Formula, Space group, Theory, Electron polaron binding [meV]
Ba4PbTi2O10, Pnnm, ML-r²SCAN, 165
AgYBaS3, "Cmcm, No. 63", ML-r²SCAN, 61
Ga2SnO3F2, "P31m, No. 157", ML-r²SCAN, 140
Ca2SrS3, "P-3m1, No. 164", ML-r2SCAN+rVV10 and r2SCAN, 67
Na8TbY7S16, Iba2, ML-r²SCAN, 82
Rb2TeO3, P-3, ML-r²SCAN, 167
K2LiN3H6, "P42/m, No. 84", ML-r²SCAN, 162
ScYK2S4, "R-3m, No. 166", ML-r2SCAN+rVV10 and r2SCAN, 84
SrSb, "P-62m, No. 189", ML-r2SCAN+rVV10 and r2SCAN, 9
SrBi(SeO3)2Cl, Cmc21, ML-r²SCAN, 214
Ni6PdO8, Fm-3m, ML-r²SCAN, 69
LaSe2, P21/c, ML-r2SCAN+rVV10 and r2SCAN, 13
CrTiY2O8, "I-4, No. 82", ML-r²SCAN, 292
ZrSrTeO6, "P-31c, No. 163", ML-r²SCAN, 186
Ga2Cd3Si4O14, "C2, No. 5", ML-r²SCAN, 125
YLiS2, "P21, No. 4", ML-r²SCAN, 87